Approximate values: calculated results with some random noise added.

Q: What is the approximate r2SCAN meta-GGA activation energy of the diffusion coefficient for Ta-vacancy-assisted migration of Ta-site Cr in bcc tantalum? A: about 4.19 eV.
Estimated activation energy of the diffusion coefficient for Ta-vacancy-assisted migration of Ta-site Ge in bcc tantalum (approximate r2SCAN meta-GGA): about 3.07 eV.
Question: For W-vacancy-assisted migration of W-site Pd in bcc tungsten, what is the activation energy of the diffusion coefficient in approximate r2SCAN meta-GGA? Answer: 4.87 eV.
Property: activation energy of the diffusion coefficient; system: Au-vacancy-assisted migration of Au-site Mo in fcc gold; approximate r2SCAN meta-GGA value: about 1.4 eV.
Question: For Ti-vacancy-assisted migration of Ti-site Zn in hcp titanium, what is the activation energy of the diffusion coefficient in approximate r2SCAN meta-GGA? Answer: 3.5 eV.
For the activation energy of the diffusion coefficient of Ta-vacancy-assisted migration of Ta-site In in bcc tantalum, approximate r2SCAN meta-GGA yields 3.7 eV.
Next is Al-vacancy-assisted migration of Al-site Ag in fcc aluminum, where approximate r2SCAN meta-GGA puts the activation energy of the diffusion coefficient at about 1.00 eV.
Checked the approximate r2SCAN meta-GGA activation energy of the diffusion coefficient for Ta-vacancy-assisted migration of Ta-site Ni in bcc tantalum and got about 4.13 eV.
Question: For Mo-vacancy-assisted migration of Mo-site Cu in bcc molybdenum, what is the activation energy of the diffusion coefficient in approximate r2SCAN meta-GGA? Answer: about 4.41 eV.
In the case of Ti migration by the vacancy mechanism in Ta (Im-3m, bcc, on Ta's site, paired with a vacancy of Ta), the activation energy of the diffusion coefficient from approximate r2SCAN meta-GGA is about 3.42 eV.
Result for Ti-vacancy-assisted migration of Ti-site Mn in hcp titanium, approximate r2SCAN meta-GGA level, activation energy of the diffusion coefficient: about 2.98 eV.
The activation energy of the diffusion coefficient obtained with approximate r2SCAN meta-GGA for W-vacancy-assisted migration of W-site Mo in bcc tungsten is 5.3 eV.
If approximate r2SCAN meta-GGA is used for Rh-vacancy-assisted migration of Rh-site vanadium in fcc rhodium metal, the resulting activation energy of the diffusion coefficient is about 3.45 eV.
The approximate r2SCAN meta-GGA result for the activation energy of the diffusion coefficient of Cu-vacancy-assisted migration of Cu-site Mn in fcc copper is about 2.2 eV.
If approximate r2SCAN meta-GGA is used for Mo migration by the vacancy mechanism in Ni (Fm-3m, fcc, on Ni's site, paired with a vacancy of Ni), the resulting activation energy of the diffusion coefficient is 2.83 eV.
Density functional theory with approximate r2SCAN meta-GGA puts the activation energy of the diffusion coefficient for Nb migration by the vacancy mechanism in Rh (Fm-3m, fcc, on Rh's site, paired with a vacancy of Rh) at 3.99 eV.
Going by approximate r2SCAN meta-GGA, the activation energy of the diffusion coefficient for Mo-vacancy-assisted migration of Mo-site Sn in bcc molybdenum should be 4.16 eV.
The activation energy of the diffusion coefficient that approximate r2SCAN meta-GGA assigns to Nb-vacancy-assisted migration of Nb-site Ag in bcc niobium is 3.58 eV.
